At the ML-r²SCAN+rVV10 with HSE06 band edges level, AlF3(10−10) with a Pt3Sn(111) overlayer shows an n-type Schottky barrier height of 2.71 eV.

At the ML-r²SCAN+rVV10 with HSE06 band edges level, brookite-type TiO2(110) with a Hf(0001) overlayer shows an n-type Schottky barrier height of 0.21 eV.

At the ML-r²SCAN+rVV10 with HSE06 band edges level, 4H-type SiC(11−20) with a W(110) overlayer shows an n-type Schottky barrier height of 1.39 eV.

According to ML-r²SCAN+rVV10 with HSE06 band edges, Al(001) on MgF2(110) (rutile structure) has an n-type Schottky barrier height of 2.36 eV.

At the ML-r²SCAN+rVV10 with HSE06 band edges level, Y2SiO5(001) with an Al(111) overlayer shows an n-type Schottky barrier height of 2.38 eV.

According to ML-r²SCAN+rVV10 with HSE06 band edges, MgAl2O4(001) with a NiAl(110) overlayer has an n-type Schottky barrier height of 3.29 eV.

At the ML-r²SCAN+rVV10 with HSE06 band edges level, PbWO4(001) with an In(101) overlayer shows an n-type Schottky barrier height of 0.95 eV.

At the ML-r²SCAN+rVV10 with HSE06 band edges level, Si-terminated La2SiO5(010) with an Ir(001) overlayer shows an n-type Schottky barrier height of 2.91 eV.

At the ML-r²SCAN+rVV10 with HSE06 band edges level, Li3PO4(110) with a Cu(111) overlayer shows an n-type Schottky barrier height of 4.76 eV.

According to ML-r²SCAN+rVV10 with HSE06 band edges, YF3(111) with a Cu3Au(111) overlayer has an n-type Schottky barrier height of 4.40 eV.

At the ML-r²SCAN+rVV10 with HSE06 band edges level, YF3(001) with an Ir(001) overlayer shows an n-type Schottky barrier height of 4.98 eV.

At the ML-r²SCAN+rVV10 with HSE06 band edges level, LaGaO3(120) with an In(101) overlayer shows an n-type Schottky barrier height of 2.01 eV.